ML estimates.

SnCu2Sc2(100) in Cmmm, no. 65
functional: ML-DFT-r2SCAN
ΔE_O* (r2SCAN): -2.98 eV

GaPt6Zn2 in P42/mnm, (301) surface
functional: ML-DFT-r2SCAN
ΔE_F* (r2SCAN): -0.13 eV

In4YLi3(01-18) in R-3m, no. 166
functional: ML-RPBE
ΔE_H (RPBE): -0.21 eV

Fe3NiC3(0001) in R-3, no. 148
functional: an ML model of the study of adsorption in HSE06+D4 (starting from r²SCAN's structures)
E_ads(H) from HSE06+D4: -0.65 eV